Within ML-r²SCAN, amorphous B66Ca17Cu17 oxide (remark: a learned potential made the glass) is found to have a static relative permittivity of 6.75.
Within ML-r²SCAN, amorphous Si0.34Al0.33Hf0.33O0.81N0.69 (remark: a learned potential made the glass) is found to have a static relative permittivity of 12.7.
Within ML-r²SCAN, amorphous Si24Al13.5O51.3N11.3 (remark: a learned potential made the glass) is found to have a static relative permittivity of 6.04.
Within ML-r²SCAN, amorphous Ni59Ge33W8 oxide (remark: a learned potential made the glass) is found to have a static relative permittivity of 10.3.
Within ML-r²SCAN, amorphous Ta0.48Si0.28Sc0.12Y0.12O1.85N0.18 (remark: a learned potential made the glass) is found to have a static relative permittivity of 14.3.
amorphous S47Se24Hf21Si8 was studied in ML-r²SCAN (remark: a learned potential made the glass), where its static relative permittivity equals 11.2.
amorphous BaO-ZrO2 (molar ratio 68:32) was studied in ML-r²SCAN (remark: a learned potential made the glass), where its static relative permittivity equals 17.3.
Within ML-r²SCAN, amorphous La0.74Zr0.16Si0.1O0.65N0.65 (remark: a learned potential made the glass) is found to have a static relative permittivity of 27.7.
amorphous Fe75La25 oxynitride with 19% N was studied in ML-r²SCAN (remark: a learned potential made the glass), where its static relative permittivity equals 18.8.
Within ML-r²SCAN, amorphous Si64Zr17W13Sr6 oxide (remark: a learned potential made the glass) is found to have a static relative permittivity of 6.61.
amorphous B2O3-Al2O3-SiO2-MgO (molar ratio 60.2:9.3:16.9:13.6) was studied in ML-r²SCAN (remark: a learned potential made the glass), where its static relative permittivity equals 4.22.
amorphous SiO2-B2O3-HfO2 (molar ratio 53:20.5:26.5) was studied in ML-r²SCAN (remark: a learned potential made the glass), where its static relative permittivity equals 5.75.
Within ML-r²SCAN, amorphous Si88Ge6Al6 oxide (remark: a learned potential made the glass) is found to have a static relative permittivity of 3.96.
Within ML-r²SCAN, amorphous Ge65S16P12Si7 (remark: a learned potential made the glass) is found to have a static relative permittivity of 21.0.
amorphous ZrO2-CaO-Ta2O5 (molar ratio 58.1:30.2:11.7) was studied in ML-r²SCAN (remark: a learned potential made the glass), where its static relative permittivity equals 19.8.
Within ML-r²SCAN, Mg79C16B5 glass (2.154 g/cm3) (remark: a learned potential made the glass) is found to have a static relative permittivity of 14.0.
amorphous Zn43Sn33Si14In10 oxide was studied in ML-r²SCAN (remark: a learned potential made the glass), where its static relative permittivity equals 12.9.
Within ML-r²SCAN, amorphous Si80N20 at 2.268 g/cm³ (remark: a learned potential made the glass) is found to have a static relative permittivity of 14.9.
amorphous Zr43Ta25Hf17La15 oxide was studied in ML-r²SCAN (remark: a learned potential made the glass), where its static relative permittivity equals 22.1.
Within ML-r²SCAN, amorphous Nb73Cu27 oxide (remark: a learned potential made the glass) is found to have a static relative permittivity of 22.6.
Within ML-r²SCAN, amorphous HfO2-ZrO2-Y2O3-TiO2 (molar ratio 50.8:30.3:8.1:10.8) (remark: a learned potential made the glass) is found to have a static relative permittivity of 21.2.
Within ML-r²SCAN, amorphous Se41Ta38Te21 (remark: a learned potential made the glass) is found to have a static relative permittivity of 18.3.
Within ML-r²SCAN, amorphous Al2O3-MgO (molar ratio 52.7:47.3) (remark: a learned potential made the glass) is found to have a static relative permittivity of 8.7.
Within ML-r²SCAN, amorphous SiO2-Na2O (molar ratio 88.9:11.1) (remark: a learned potential made the glass) is found to have a static relative permittivity of 4.82.
Within ML-r²SCAN, amorphous Y0.53La0.47O0.91N0.39 (remark: a learned potential made the glass) is found to have a static relative permittivity of 24.2.
amorphous Al0.67Si0.33O1.38N0.19 was studied in ML-r²SCAN (remark: a learned potential made the glass), where its static relative permittivity equals 7.45.
amorphous Zr51W49 oxide was studied in ML-r²SCAN (remark: a learned potential made the glass), where its static relative permittivity equals 14.6.
Within ML-r²SCAN, amorphous Se57Ge25Te18 (remark: a learned potential made the glass) is found to have a static relative permittivity of 10.4.
amorphous Ti59Zr41 oxide was studied in ML-r²SCAN (remark: a learned potential made the glass), where its static relative permittivity equals 27.7.
Within ML-r²SCAN, amorphous Al2O3-Na2O-SiO2 (molar ratio 45:21.7:33.3) (remark: a learned potential made the glass) is found to have a static relative permittivity of 6.80.
Within ML-r²SCAN, amorphous Si6Ge7Te74Se13 (remark: a learned potential made the glass) is found to have a static relative permittivity of 25.4.
Within ML-r²SCAN, amorphous Hf0.5Al0.5O0.99N0.51 (remark: a learned potential made the glass) is found to have a static relative permittivity of 16.2.